{"compound": "HfSc8Ta3Ti4N16", "space_group": "P2/m", "method": "ML-DFT (r2SCAN)", "estimated energy gap [eV]": 0.00}